ML-r2SCAN+rVV10 gives Y5Si2Te2 (Cmce) a shear modulus of 38.4 GPa.